README: all listed values are machine-learned estimates of what the stated method would give and should not be cited as calculations or measurements. Some random noise has been added.

System: one Pd atom in an interstitial position immediately neighbouring the Na_Zr substitutional defect in ZrO2 (P21/c); functional: surrogate HSE06; binding energy (separated minus paired, all defects neutral): 6.63 eV.
With surrogate HSE06, the binding energy (cost of moving the two defects far apart, all species neutral) for a single Ge vacancy with Pd occupying one Ge site as its nearest neighbour in Ge (Fd-3m) is 1.61 eV.
According to surrogate HSE06, the pair binding energy (energy of the isolated neutral defects minus that of the neutral pair) for the 1NN complex of interstitial Ag with Cr on a host lattice site in silicon equals 2.8 eV.
Within the surrogate r2SCAN approximation, the energy of segregation (dopant at the optimal interface site minus dopant in the semiconductor) for the Ti_i defect at the plane of contact between Ir2Si (Co2Si type) and Ge(110) (remark: an idealized interface) takes the value -3.2 eV.
Based on surrogate r2SCAN, the impurity-modified work of separation for the TiAl(101)/β-YF3-type YF3(010) boundary decorated with an amount of S equivalent to 0.56 ML (remark: not checked against measurements) is estimated at about 0.1 J/m2.
With surrogate r2SCAN+rVV10, the work of adhesion (energy per area to part the interface into relaxed surfaces, leaving the impurity where the energy is lower) for Au(111) bonded to polar orthorhombic hafnia-type ZrO2(110) with 12.1 atoms of O per square nanometre in between (remark: this method failed a lab check: a work of adhesion's change between two substrates) is 0.94 J/m2.
Note on a substitutional Ga atom at the plane of contact between amorphous Ga2O3 and Si3Ge(001) (remark: an idealized interface; a learned potential made the glass): segregation energy (final minus initial energy as the dopant leaves the semiconductor interior for the best interface site) with surrogate r2SCAN is about 0.3 eV.
In this work, the binding energy (separated minus paired, all defects neutral) for Br on the Si sublattice with one W atom in place of a host Si atom as its nearest neighbour in SiGe at the surrogate HSE06 level is 1.6 eV.
For substitutional Sr on the Ti site immediately neighbouring Zn on the Ti sublattice in anatase TiO2 (remark: all defects neutral), the pairwise binding energy at the surrogate HSE06 level of theory is -0.7 eV.
The predicted pair binding strength (energy by which the neutral pair lies below its separate neutral constituents) for the Zr interstitial in the first coordination shell of a single Br atom replacing Se in ZnSe (F-43m), using surrogate HSE06, is 0.56 eV.
Surrogate HSE06 | the defect in Si (Fd-3m) made by adding a single Mn interstitial to the dopant-decorated vacancy S3V (remark: all defects neutral) | interstitial-to-cluster binding energy | 1.6 eV
Based on surrogate HSE06, the pairwise binding energy for the nearest-neighbour pair of vanadium substituting for Sn and a single Mn interstitial in SnO2 (P42/mnm) (remark: all defects neutral) is estimated at 1.81 eV.
According to surrogate HSE06, the binding energy (drop in energy from two distant neutral defects to one neutral pair) for a complex of Ge occupying one Si site and the Mo_Si substitutional defect at nearest-neighbour separation in orthorhombic Si2N2O equals about 1.03 eV.
At the surrogate HSE06 level, the trap binding energy (last interstitial only, all species neutral, positive if trapped) for a single Ti interstitial trapped by a complex of one vacancy and one In on adjoining lattice sites in Ge (Fd-3m) is 2.3 eV.
Density functional theory with surrogate r2SCAN puts the relaxed separation work for an interface holding 13.8 atoms/nm² of F between Mo(110) and Ti-ended PbTiO3(100) (tetragonal perovskite structure) (remark: not checked against measurements) at 0.3 J/m2.
Using surrogate r2SCAN, we find that the energy of segregation (dopant at the optimal interface site minus dopant in the semiconductor) for the Ag_i defect at the boundary between Si3Ge(001) and a film of amorphous Al0.5Ca0.5O0.91N0.23 (remark: an idealized interface; a learned potential made the glass) is -1.3 eV.
